These calculated values have been blurred a little, so none is exact

{"compound": "monoclinic zirconia", "space_group": "P21/c, no. 14", "system": "N dopant on an O site adjacent to a Ti dopant on a Zr site", "method": "approximate HSE06", "remark": "N_O–Ti_Zr(+5) may not be converged", "(+5/+4) level's depth below the conduction band minimum [eV]": 3.82}
{"compound": "alpha-alumina", "system": "Ti dopant on an Al site adjacent to the H interstitial", "method": "approximate HSE06", "(0/-1) level's depth below the conduction band minimum [eV]": 1.83}
{"compound": "o-hafnium oxide", "space_group": "Pca21, no. 29", "system": "C dopant on an O site adjacent to a Sr dopant on a Hf site", "method": "approximate HSE06", "(-3/-4) level's depth below the conduction band minimum [eV]": 1.82}
{"compound": "hexagonal lanthanum oxide", "system": "F dopant on an O site adjacent to an O vacancy", "method": "approximate HSE06", "(+2/+1) level's depth below the conduction band minimum [eV]": 1.26}
{"compound": "w-aluminum nitride", "system": "Mn dopant on an Al site", "method": "approximate HSE06", "(+1/0) level's depth below the conduction band minimum [eV]": 4.19}
{"compound": "cubic diamond (carbon)", "system": "substitutional As adjacent to substitutional Be", "method": "approximate HSE06", "(+1/0) level's depth below the conduction band minimum [eV]": 3.76}
{"compound": "c-silicon", "system": "substitutional Au adjacent to substitutional Sn", "method": "approximate HSE06", "(0/-1) level's depth below the conduction band minimum [eV]": 0.08}
{"compound": "β-Ga2O3", "space_group": "C2/m", "system": "Al on Ga's site next to a vacancy of O", "method": "approximate HSE06", "remark": "Al_Ga–v_O(+2) has rearranged away from the named sites", "(+2/0) level's depth below the conduction band minimum [eV]": 1.52}
{"compound": "α-calcium fluoride", "system": "Y dopant on a Ca site adjacent to an Y dopant on a Ca site", "method": "approximate HSE06", "remark": "the host may rearrange around Y_Ca–Y_Ca(0)", "(+2/0) level's depth below the conduction band minimum [eV]": 1.31}
{"compound": "InGaZnO4", "space_group": "P2/m", "system": "Hf on In's site next to Li on Zn's site, an ordered alloy", "method": "approximate HSE06", "(+1/0) level's depth below the conduction band minimum [eV]": 2.86}